Estimated by a model fitted to DFT

Compound; Space group; System; Method; Remark; Result
monoclinic HfO2; P21/c; complex formed by the O self-interstitial and the vanadium interstitial; ML-predicted hybrid DFT (HSE06); -; association energy ((O_{i}–vanadium_{i})^2- formed from O_{i}^2- + vanadium_{i}^0, positive means attraction) 0.37 eV
rutile (TiO2); -; complex formed by a Ga atom occupying an O lattice site and the Na interstitial; surrogate hybrid DFT (HSE06); -; association energy (neutral defects, positive means attraction) 1.06 eV
4H-SiC; -; complex formed by a Si-on-C antisite defect and a Zn atom occupying a Si lattice site; ML-predicted hybrid DFT (HSE06); -; association energy ((Si_{C}–Zn_{Si})^2+ formed from Si_{C}^+ + Zn_{Si}^+, positive means attraction) 2.62 eV
GaN; -; complex formed by an As atom occupying a N lattice site and a Hf atom occupying a Ga lattice site; surrogate hybrid DFT (HSE06); shallow levels aren't counted; (2+/+) double donor level above the valence band 0.04 eV
h-BN; P63/mmc; complex formed by a Ge atom occupying a B lattice site and the H interstitial; estimated hybrid DFT (HSE06); shallow levels aren't counted; (0/2−) transition level above the valence band 5.13 eV
β-Ga2O3; C2/m; migration of the W interstitial, q=+2; ML-predicted DFT (r2SCAN); -; migration barrier 1.2 eV
theta-Al2O3; -; complex formed by a Ba atom occupying an Al lattice site and the Co interstitial; ML-predicted hybrid DFT (HSE06); shallow levels aren't counted; (+/0) donor level above the valence band 3.06 eV
ZnO; -; complex formed by an Y atom occupying a Zn lattice site and an O vacancy; ML-predicted hybrid DFT (HSE06); shallow levels aren't counted; (3+/+) transition level below the conduction band 1.4 eV
monoclinic InGaZnO4; P2/m; complex formed by a Be atom occupying a Zn lattice site and the O self-interstitial, compositionally ordered alloy; ML-hybrid DFT (HSE06); -; association energy (Fermi energy at the valence band edge, positive means attraction) 0.65 eV
β-Si3N4; -; complex formed by a B atom occupying a Si lattice site and the C interstitial; ML-estimated hybrid DFT (HSE06); -; association energy ((B_{Si}–C_{i})^+ formed from B_{Si}^- + C_{i}^2+, positive means attraction) 3.67 eV
2H-WS2; -; complex formed by a Sb atom occupying a W lattice site and a W vacancy; surrogate hybrid DFT (HSE06); shallow levels aren't counted; (0/−) acceptor level above the valence band 0.05 eV
bixbyite In2O3; Ia-3; migration of the N interstitial, q=-1; ML-predicted DFT (r2SCAN); -; migration barrier 1.82 eV
alpha-quartz SiO2; P3221; Al on Si's site next to interstitial C; surrogate hybrid DFT (HSE06); -; association energy ((Al_{Si}–C_{i})^0 formed from Al_{Si}^- + C_{i}^+, positive means attraction) 1.53 eV
zinc-blende GaAs; F-43m; Ag on Ga's site next to Zn on Ga's site; ML-predicted hybrid DFT (HSE06); shallow levels aren't counted; (0/−) acceptor level above the valence band 0.12 eV
cubic Sc2O3; Ia-3; complex formed by a Li atom occupying a Sc lattice site and a Se atom occupying an O lattice site; surrogate hybrid DFT (HSE06); shallow levels aren't counted; (2+/0) transition level below the conduction band 3.98 eV
AlN; -; complex formed by a Ga atom occupying an Al lattice site and a La atom occupying an Al lattice site; ML-predicted hybrid DFT (HSE06); shallow levels aren't counted; (+/0) donor level below the conduction band 5.03 eV
diamond cubic Si; Fd-3m; Al on Si's site next to interstitial K; estimated hybrid DFT (HSE06); -; association energy (Fermi energy at mid-gap, positive means attraction) 0.58 eV
AlAs; F-43m; Mo migration by the interstitial mechanism, zinc-blende, charge +2; ML-DFT (r2SCAN); -; migration barrier 1.38 eV
WC-type TaN; P-6m2; migration of the Mn_{N}–V_{N} pair; surrogate DFT (r2SCAN); -; migration barrier 4.79 eV
monoclinic HfZrO4; Pc; complex formed by a W atom occupying a Zr lattice site and an Y atom occupying a Zr lattice site, compositionally ordered alloy; surrogate hybrid DFT (HSE06); -; association energy ((W_{Zr}–Y_{Zr})^5- formed from W_{Zr}^4- + Y_{Zr}^-, positive means attraction) -0.35 eV
A-type La2O3; -; complex formed by a Zr atom occupying a La lattice site and the Be interstitial; surrogate hybrid DFT (HSE06); shallow levels aren't counted; (0/−) acceptor level above the valence band 4.82 eV
CuAu-I ordered InGaAs2; P-4m2; Mg on Ga's site next to interstitial F, an ordered alloy; ML-hybrid DFT (HSE06); -; association energy ((Mg_{Ga}–F_{i})^0 formed from Mg_{Ga}^- + F_{i}^+, positive means attraction) 0.67 eV
2H-WSe2; -; complex formed by a Cd atom occupying a W lattice site and a Cl atom occupying a Se lattice site; ML-predicted hybrid DFT (HSE06); shallow levels aren't counted; (+/0) donor level above the valence band 0.02 eV
monoclinic ZrO2; P21/c; migration of the Mo interstitial, q=+6; surrogate DFT (r2SCAN); -; migration barrier 2.22 eV
ZnTe; -; complex formed by a Si atom occupying a Zn lattice site and the Cl interstitial; ML-predicted hybrid DFT (HSE06); -; association energy ((Si_{Zn}–Cl_{i})^- formed from Si_{Zn}^0 + Cl_{i}^-, positive means attraction) 0.52 eV
cubic C; Fd-3m; complex formed by Pd at a substitutional site and the F interstitial; ML-hybrid DFT (HSE06); -; association energy ((Pd_{C}–F_{i})^- formed from Pd_{C}^0 + F_{i}^-, positive means attraction) 1.33 eV
alpha-quartz GeO2; P3121; complex formed by a Be atom occupying a Ge lattice site and a W atom occupying a Ge lattice site; surrogate hybrid DFT (HSE06); -; association energy ((Be_{Ge}–W_{Ge})^- formed from Be_{Ge}^2- + W_{Ge}^+, positive means attraction) 1.9 eV